Surrogate-model predictions

Formula & Space group & System & Method & Remark & Result \\
\hline
monoclinic HfO₂ & P2₁/c & cadmium–potassium complex (Cd(Hf)–Kᵢ) & ML-HSE06 & - & pairing energy (neutral pair from neutral constituents, energy cost of separating the pair) 5.22 eV \\
2H-MoS₂ & - & gallium–lanthanum complex (Ga(Mo)–La(Mo)) & ML-HSE06 & - & pairing energy (neutral pair from neutral constituents, energy cost of separating the pair) 1.24 eV \\
rock-salt MgO & - & carbon–manganese complex (C(O)–Mn(Mg)) & ML-HSE06 & - & pairing energy (C(O)⁰ + Mn(Mg)⁰ → (C(O)–Mn(Mg))⁰, energy cost of separating the pair) 1.4 eV \\
cubic CaF₂ & Fm3̄m & chromium diffusing interstitially, fluorite-type, +1 charge state & estimated HSE06 & - & migration barrier 1.69 eV \\
wurtzite ZnO & P6₃mc & complex formed by copper substituting for zinc and vanadium at an interstitial site & ML-predicted HSE06 & - & pairing energy (Fermi level in the middle of the gap, energy cost of separating the pair) 0.88 eV \\
cubic BN & F4̄3m & lanthanum diffusing interstitially, zinc-blende, +3 charge state & ML-predicted r²SCAN & - & migration barrier 2.88 eV \\
cassiterite (SnO₂) & - & niobium–niobium complex (Nb(Sn)–Nb(Sn)) & ML-estimated HSE06 & - & pairing energy (Nb(Sn)⁺ + Nb(Sn)⁺ → (Nb(Sn)–Nb(Sn))²⁺, energy cost of separating the pair) -0.18 eV \\
rhombohedral Al₂O₃ & R3̄c & selenium diffusing interstitially, corundum, +2 charge state & ML-predicted r²SCAN & - & migration barrier 2.47 eV \\
cubic ZnS & F4̄3m & germanium diffusing interstitially, zinc-blende, neutral & ML-predicted r²SCAN & - & migration barrier 0.72 eV \\
cubic SiGe & F4̄3m & bismuth diffusing interstitially, ordered zinc-blende, +1 charge state & ML-HSE06 & - & migration barrier 1.56 eV \\
diamond cubic Si & Fd-3m & interstitial Cr next to interstitial O & surrogate HSE06 & - & pairing energy (Crᵢ⁺ + Oᵢ⁰ → (Crᵢ–Oᵢ)⁺, energy cost of separating the pair) 0.53 eV \\
argutite (GeO₂) & - & hafnium–magnesium complex (Hf(Ge)–Mg(Ge)) & surrogate HSE06 & shallow levels aren't counted & (+/0) donor level above the valence band 0.13 eV \\